Machine-learning estimates, not calculations

ML-predicted r2SCAN+rVV10 run on TaN(10-11) (P-62m) grown on BiGaO3(001) (Pcca) (remark: this method failed a lab check: work of separation) finished: interfacial work of separation = 1.84 J/m²
ML-predicted r2SCAN+rVV10 run on Ta(100) (Im-3m) grown on MgSiN2(100) (Pna2_1) (remark: this method failed a lab check: work of separation) finished: interfacial work of separation = 2.71 J/m²
ML-predicted r2SCAN+rVV10 run on Fe3C(010) (Pnma) grown on Cr3C(001) (Pnma) finished: interfacial work of separation = 5.29 J/m²
ML-predicted r2SCAN+rVV10 run on RbLuO2(10-14) (R-3m) grown on KInTe2(100) (I4/mcm) finished: interfacial work of separation = 0.32 J/m²
ML-predicted r2SCAN+rVV10 run on Pt3Si(10-1) (C2/m) grown on Ta(110) (Im-3m) finished: interfacial work of separation = 4.89 J/m²
ML-predicted r2SCAN+rVV10 run on BeO(0001)A (P6_3mc) grown on MgPdF6(01-12) (R-3) finished: interfacial work of separation = 0.66 J/m²
ML-predicted r2SCAN+rVV10 run on Ta(110) (Im-3m) grown on LaScO3(100) (Pnma) (remark: this method failed a lab check: work of separation) finished: interfacial work of separation = 2.12 J/m²
ML-predicted r2SCAN+rVV10 run on PtTe2(0001) (P-3m1) grown on Rh(100) (Fm-3m) finished: interfacial work of separation = 2.36 J/m²
ML-predicted r2SCAN+rVV10 run on SrTe(100) (Fm-3m) grown on LaN(100) (Fm-3m) finished: interfacial work of separation = 0.47 J/m²
ML-predicted r2SCAN+rVV10 run on RuB2(210) covered by Nb(110) (remark: this method has passed no lab check, and failed one on pairs that react) finished: interfacial work of separation = 4.55 J/m²
ML-predicted r2SCAN+rVV10 run on Cu2CdSiTe4(110) (I-42m) grown on SrMg2N2(10-11) (P-3m1) finished: interfacial work of separation = 0.93 J/m²
ML-predicted r2SCAN+rVV10 run on ScPd3(111) (Pm-3m) grown on WN(10-10) (P-6m2) finished: interfacial work of separation = 2.19 J/m²